According to ML-DFT-r2SCAN, Sc12InIr8Au3 (P4/mmm) has an incompressibility of 144 GPa.